# Values estimated by a neural network for possibly hypothetical materials

When amorphous Hf–Si–Nb–O–N (27.7 at.% Hf, 6.8 at.% Si, 3.4 at.% Nb, 31 at.% O and 31 at.% N) is calculated with ML-r2SCAN (remark: a learned potential made the glass), the static dielectric constant ε0 is 22.
When amorphous Si71Al15P14 oxide is calculated with ML-r2SCAN (remark: a learned potential made the glass), the static dielectric constant ε0 is 4.1.
When amorphous Ti₂₁.₃Zr₆.₉Al₆.₂O₆₅.₆ is calculated with ML-r2SCAN (remark: a learned potential made the glass), the static dielectric constant ε0 is 24.
We ran ML-r2SCAN on amorphous Bi₃₅.₃Ti₃.₉O₆₀.₈ (remark: a learned potential made the glass) and found that its static dielectric constant ε0 is 27.
When amorphous In₁₇.₇Sn₁₅.₂Al₄.₁O₆₃ is calculated with ML-r2SCAN (remark: a learned potential made the glass), the static dielectric constant ε0 is 15.
We ran ML-r2SCAN on amorphous Sn51Ge23Ga14Si12 oxide (remark: a learned potential made the glass) and found that its static dielectric constant ε0 is 11.
When amorphous Sn₁₉.₃Ga₆.₉Zn₅.₈Ti₄.₄O₆₃.₆ is calculated with ML-r2SCAN (remark: a learned potential made the glass), the static dielectric constant ε0 is 15.
When amorphous W₂₀.₂Si₆.₄O₇₃.₄ is calculated with ML-r2SCAN (remark: a learned potential made the glass), the static dielectric constant ε0 is 9.
When amorphous Ba58Hf23Si19 oxide is calculated with ML-r2SCAN (remark: a learned potential made the glass), the static dielectric constant ε0 is 14.
When amorphous Si58Ta42 oxynitride with 73% N is calculated with ML-r2SCAN (remark: a learned potential made the glass), the static dielectric constant ε0 is 14.
We ran ML-r2SCAN on amorphous Si₃₁.₈Na₃.₁O₆₅.₁ (remark: a learned potential made the glass) and found that its static dielectric constant ε0 is 4.3.
When amorphous Hf₃Te₇ is calculated with ML-r2SCAN (remark: a learned potential made the glass), the static dielectric constant ε0 is 21.
When amorphous Hf–Al–O–N (33.8 at.% Hf, 3.8 at.% Al, 41.2 at.% O and 21.3 at.% N) is calculated with ML-r2SCAN (remark: a learned potential made the glass), the static dielectric constant ε0 is 22.
When amorphous Sn₂₁.₈Al₇.₃Ge₅.₅O₆₅.₅ is calculated with ML-r2SCAN (remark: a learned potential made the glass), the static dielectric constant ε0 is 13.
We ran ML-r2SCAN on amorphous Si₁₄.₅Sn₁₂.₇Sr₅.₅Zn₃.₆O₆₃.₆ (remark: a learned potential made the glass) and found that its static dielectric constant ε0 is 10.
When amorphous Ge23Ga16Se35Te26 is calculated with ML-r2SCAN (remark: a learned potential made the glass), the static dielectric constant ε0 is 17.
When amorphous As44Ge22Si34 is calculated with ML-r2SCAN (remark: a learned potential made the glass), the static dielectric constant ε0 is 16.
We ran ML-r2SCAN on amorphous SiC:H (52 at.% Si, 39 at.% C and 9 at.% H, 2.221 g/cm3) (remark: a learned potential made the glass) and found that its static dielectric constant ε0 is 11.
When amorphous Sn43Al39In18 oxide is calculated with ML-r2SCAN (remark: a learned potential made the glass), the static dielectric constant ε0 is 13.
We ran ML-r2SCAN on amorphous Zr₁₄.₆Y₈.₇Hf₇.₇Si₃.₈O₆₅.₂ (remark: a learned potential made the glass) and found that its static dielectric constant ε0 is 19.
We ran ML-r2SCAN on amorphous Mg₁₁.₉Sn₁₀.₄Si₈.₉In₇.₃O₆₁.₅ (remark: a learned potential made the glass) and found that its static dielectric constant ε0 is 11.
When amorphous Nb₁₂.₉Hf₁₂.₃Al₃.₉La₃.₂O₆₇.₆ is calculated with ML-r2SCAN (remark: a learned potential made the glass), the static dielectric constant ε0 is 19.
When amorphous B27Si25N23H25 at 2.310 g/cm³ is calculated with ML-r2SCAN (remark: a learned potential made the glass), the static dielectric constant ε0 is 10.
When amorphous Al89La11 oxide is calculated with ML-r2SCAN (remark: a learned potential made the glass), the static dielectric constant ε0 is 10.